Q: What does ML-HSE06 give for C10H13ClO2 (P21, monoclinic)?
A: The estimated E_g is 5.00 eV.

Task: estimate the ML-HSE06 result for K2La8Hf6Mo3O34 (C2/c).
Answer: estimated E_g 3.55 eV

Task: estimate the ML-HSE06 result for SrHfS3 (R-3).
Answer: estimated E_g 3.31 eV

Task: estimate the ML model of an optimally tuned hybrid with spin-orbit coupling result for GeLi2S4Sn (I-42m, tetragonal).
Answer: estimated E_g 2.64 eV

Task: estimate the ML-G0W0 with spin-orbit coupling result for Lu4Ge3Bi2Se9O3 (P-3).
Answer: estimated E_g 1.19 eV

Q: What does ML-HSE06 give for HgSnBi2 (R-3m)?
A: The estimated E_g is 0.00 eV.

Task: estimate the ML-HSE06 result for KIr3P8 (P-1).
Answer: estimated E_g 1.30 eV

Task: estimate the ML-HSE06 result for ScAl6Ir5 (Cmmm).
Answer: estimated E_g 0.00 eV

Task: estimate the ML-HSE06 result for CuF6GaK (P21/c, monoclinic).
Answer: estimated E_g 4.79 eV

Q: What does ML-GW (G₀W₀@r²SCAN) give for As5S9Tl3Y6Zn3 (R-3, rhombohedral)?
A: The estimated E_g is 1.31 eV.

Task: estimate the ML-HSE06 result for Hf2Nb2O13Sn4 (C2, monoclinic).
Answer: estimated E_g 2.44 eV

Q: What does ML-HSE06 give for AsBiGd3La3S4 (P1, triclinic)?
A: The estimated E_g is 0.00 eV.

Q: What does ML-HSE06 give for AsF6FeRb (P1, triclinic)?
A: The estimated E_g is 4.26 eV.

Task: estimate the ML-HSE06 result for IIn2Na7O10 (P21/c, monoclinic).
Answer: estimated E_g 3.15 eV

Q: What does ML-HSE06 give for Al3Cu6Ag5Se3S7 (Pmmn)?
A: The estimated E_g is 1.50 eV.

Task: estimate the ML-HSEsol result for Ge6Hf4Sn3Te15 (Immm, orthorhombic).
Answer: estimated E_g 0.27 eV

Q: What does ML-HSE06 give for Hf4CrTeS7 (C2/m)?
A: The estimated E_g is 0.00 eV.

Task: estimate the ML-HSE06 result for CrCu3In3SbSe11Sr3 (P21/m, monoclinic).
Answer: estimated E_g 0.70 eV

Q: What does ML-HSE06 give for C13H16N4O5 (Pmn21, orthorhombic)?
A: The estimated E_g is 3.15 eV.

Q: What does ML-DD-r²SCANH with spin-orbit coupling give for BIn4O12Sr3Y (P-1, triclinic)?
A: The estimated E_g is 4.83 eV.

Task: estimate the ML-HSE06 result for K3O8P2Sn (P-3m1, trigonal).
Answer: estimated E_g 1.45 eV

Task: estimate the ML-HSE06 result for CoFe8Sn7Y7 (P4mm, tetragonal).
Answer: estimated E_g 0.00 eV

Q: What does ML-HSE06 give for Ga8GeO28Ru7 (P1, triclinic)?
A: The estimated E_g is 1.67 eV.

Q: What does ML-HSE06 give for Cs2RbUTe4 (P2/m)?
A: The estimated E_g is 0.95 eV.

Task: estimate the ML-HSE06 result for LiO4PV (Pnma, orthorhombic).
Answer: estimated E_g 4.23 eV

Task: estimate the ML-HSE06 result for Br3KRb2 (C2/c, monoclinic).
Answer: estimated E_g 5.51 eV

Task: estimate the ML-HSE06 result for AlINPTh (P4/nmm, tetragonal).
Answer: estimated E_g 1.71 eV

Task: estimate the ML-G0W0 with spin-orbit coupling result for Ga2GeP4Si (I-4, tetragonal).
Answer: estimated E_g 1.25 eV

Q: What does ML-HSE06 give for CsSm2NaTe4 (Cmcm) (remark: 4f levels left out)?
A: The estimated E_g is 1.66 eV.

Q: What does ML-HSE06 give for SrAu2F12 (P1)?
A: The estimated E_g is 4.08 eV.

Task: estimate the ML-HSE06 result for B2Se6SnTi (R-3, rhombohedral).
Answer: estimated E_g 0.99 eV

Task: estimate the ML-HSE06 result for Ag4Fe2Mo3O14 (Ibam, orthorhombic).
Answer: estimated E_g 2.89 eV